Estimates, from a fitted model

Columns: ML-estimated band-gap energy [eV]; ML-estimated Young's modulus [gigapascals]
Ge0.02HgSe4Sn0.98Tl2 1.13 30.5
SnF3.95Cl0.05 5.86 75
BaH4C2S2N2O2 4.14 21.5
RbTa3Si2O12 4.34 190
Al1.99Ni0.01O3 7.79 433
BeZnTe1.98Se0.02 2.66 78
Li0.98Au0.02CdPS4 3.18 40.1
Pb0.36Hg0.04Ca0.3Ba0.3MoO4 3.38 73
Li0.37Na0.63AsSe2 1.66 30.4
RbSn0.38Ge0.62Br3 2.22 17.6
Tl4B9S9 2.04 52
Ru2S9Sb3Tl 0.99 51
Ba0.4Pb0.6Fe1.79Se3 0.35 43.4
CaKF3 10.86 70
YCsGeS4 3.26 35.2
P-3m1 PbH2O2 3.86 30.1
PbAg2ZrS4 1.42 49.7
Al0.97C0.03N 5.94 315
MnPrNO 1.15 135
PrRb3Sb2 0.95 21.9
Ga2Se0.2Te2.8 1.14 44.1
K0.94Rb0.06Ba3TaO6 4.11 93
InAgAs2O7 3.08 90
EuTe0.37Se0.63 2.07 67
P63mc AgCl0.06I0.94 2.69 15.1
TlSbTeS 0.68 30.9
Na3Ti2Se3O12 3.59 76
P21 EuKSiO4 3.21 97
ordered K0.5Na0.5AsS4 2.45 23.7
Tl4Ge5S12 2.44 30.7
P63mc Na6Cd0.3Zn0.7Se4 2.86 35.5
Sn5RbBO12 3.68 150